Bi$_2$O$_6$W (C2, no. 5) was studied in ML-DFT-r2SCAN (remark: without LO-TO splitting), where its highest zone-center phonon equals 924 cm-1.

C$_{20}$H$_{14}$F$_2$ (P2$_1$/c, no. 14) was studied in ML-r2SCAN+rVV10 (remark: without LO-TO splitting), where its highest zone-center phonon equals 3236 cm-1.

Within ML-DFT-r2SCAN, Ge$_2$Lu$_2$O$_7$ (Fd-3m, no. 227) (remark: without LO-TO splitting) is found to have a highest zone-center phonon of 786 cm-1.

Within ML-DFT-r2SCAN, AlFeRhTi (F-43m, no. 216) (remark: without LO-TO splitting) is found to have a highest zone-center phonon of 335 cm-1.

Within ML-DFT-r2SCAN, LuCoPt5 (P4/mmm) (remark: without LO-TO splitting) is found to have a highest zone-center phonon of 208 cm-1.

Within ML-DFT-r2SCAN, HfSnSi2O7 (C2) (remark: without LO-TO splitting) is found to have a highest zone-center phonon of 1033 cm-1.

Within ML-DFT-HSE06, Y2CuAuO4 (P63/mmc) (remark: without LO-TO splitting) is found to have a highest zone-center phonon of 762 cm-1.

Within ML-DFT-r2SCAN, Ca2MgGe2O7 (P-421m) (remark: without LO-TO splitting) is found to have a highest zone-center phonon of 867 cm-1.

CoCrP$_2$ (P6$_3$/mmc, no. 194) was studied in ML-DFT-r2SCAN (remark: without LO-TO splitting), where its highest zone-center phonon equals 426 cm-1.

Ba2AsO3N (Cmc21) was studied in ML-DFT-r2SCAN (remark: without LO-TO splitting), where its highest zone-center phonon equals 898 cm-1.

Within ML-DFT-r2SCAN, Nd4Si2PO8Cl (#11) (remark: without LO-TO splitting) is found to have a highest zone-center phonon of 996 cm-1.

At$_2$Eu$_7$F$_{12}$ (P-6, no. 174) was studied in ML-DFT-r2SCAN (remark: without LO-TO splitting), where its highest zone-center phonon equals 332 cm-1.